A fitted model's guesses:

Within ML-DFT-HSE06, Li3OsH7 in Cm is found to have an electronic part of the polarisability (αel) of 10.5 Å³ per formula unit. Within ML-DFT-r2SCAN, Li2Sn6O13 in C2/m is found to have an electronic part of the polarisability (αel) of 30.5 Å³ per formula unit. Within ML-DFT-HSE06, Nd6GeRuO14 in I-4 is found to have an electronic part of the polarisability (αel) of 39.6 Å³ per formula unit. Within ML-DFT-r2SCAN, Ag2ZrO3 in C2/c is found to have an electronic part of the polarisability (αel) of 12.8 Å³ per formula unit. Within ML-DFT-HSE06, PtSi3P4 in I-42m is found to have an electronic part of the polarisability (αel) of 28.0 Å³ per formula unit. Within ML-DFT-HSE06, RbAgS in Cmcm is found to have an electronic part of the polarisability (αel) of 10.4 Å³ per formula unit. MgPtS3 in R3c was studied in ML-DFT-HSE06, where its electronic part of the polarisability (αel) equals 16.7 Å³ per formula unit. Within ML-DFT-HSE06, YCdS2Cl in Pnma is found to have an electronic part of the polarisability (αel) of 16.4 Å³ per formula unit. KCa2Nb3O10 (potassium calcium niobate) in P4/mmm was studied in ML-DFT-HSE06, where its electronic part of the polarisability (αel) equals 26.1 Å³ per formula unit. Within ML-DFT-HSE06, Ca2BTaO6 in P2_1 is found to have an electronic part of the polarisability (αel) of 12.4 Å³ per formula unit. Within ML-DFT-HSE06, Mg2ZnFeCu2S6 in Pna21 is found to have an electronic part of the polarisability (αel) of 33.8 Å³ per formula unit. Within ML-DFT-r2SCAN, YN (yttrium nitride) in Fm-3m is found to have an electronic part of the polarisability (αel) of 5.10 Å³ per formula unit. Ag2SiSe2S in Cmc2_1 was studied in ML-r²SCAN and r²SCAN+rVV10, where its electronic part of the polarisability (αel) equals 22.7 Å³ per formula unit. Within ML-DFT-HSE06, Nd3AsO7 in Cmcm is found to have an electronic part of the polarisability (αel) of 17.8 Å³ per formula unit. Within ML-PBEsol+U, Na2Cu5Ge4O14 in P-1 is found to have an electronic part of the polarisability (αel) of 35.8 Å³ per formula unit. Within ML-DFT-r2SCAN, K2ZnInN13 in I4mm is found to have an electronic part of the polarisability (αel) of 24.1 Å³ per formula unit. MgZn2BeS4 in P-43m was studied in ML-r²SCAN and r²SCAN+rVV10, where its electronic part of the polarisability (αel) equals 20.0 Å³ per formula unit. Within ML-DFT-HSE06, Fr2CoSe2 in Ibam is found to have an electronic part of the polarisability (αel) of 23.4 Å³ per formula unit. TmAgP2S6 in P-31c was studied in ML-DFT-HSE06, where its electronic part of the polarisability (αel) equals 31.8 Å³ per formula unit. LaTlP4S12 in R-3m was studied in ML-DFT-HSE06, where its electronic part of the polarisability (αel) equals 62.1 Å³ per formula unit. Within ML-DFT-HSE06, LiNbIrAl in F-43m is found to have an electronic part of the polarisability (αel) of 11.8 Å³ per formula unit. Within ML-DFT-HSE06, Y2GeMoO8 in I-4 is found to have an electronic part of the polarisability (αel) of 17.3 Å³ per formula unit. Cs2Eu2Sb2O9 in P-42m was studied in ML-DFT-HSE06, where its electronic part of the polarisability (αel) equals 27.8 Å³ per formula unit. Within ML-r²SCAN and HSE06, In2UTeO8 in Pbam is found to have an electronic part of the polarisability (αel) of 21.5 Å³ per formula unit. Within ML-DFT-HSE06, La2MgZnS5 in Cm is found to have an electronic part of the polarisability (αel) of 29.5 Å³ per formula unit. Within ML-r²SCAN and r²SCAN+rVV10, Sr3SmAs3 in Cmce is found to have an electronic part of the polarisability (αel) of 36.7 Å³ per formula unit. Within ML-DFT-HSE06, Ba3Co9PbF29 in C2/c is found to have an electronic part of the polarisability (αel) of 40.4 Å³ per formula unit. Within ML-DFT-HSE06, TaCrCoGeSb3O8 in R-3 is found to have an electronic part of the polarisability (αel) of 30.6 Å³ per formula unit. Within ML-r²SCAN and r²SCAN+rVV10, LiGaSiTe4 in I-4 is found to have an electronic part of the polarisability (αel) of 33.3 Å³ per formula unit. Within ML-DFT-HSE06, LaNbO4 in I41/a is found to have an electronic part of the polarisability (αel) of 10.3 Å³ per formula unit. Within ML-DFT-HSE06, Pb3Zn3SiO6(SbO4)2 in P321 is found to have an electronic part of the polarisability (αel) of 39.7 Å³ per formula unit. NiGeS3 in C2/m was studied in ML-DFT-HSE06, where its electronic part of the polarisability (αel) equals 15.7 Å³ per formula unit.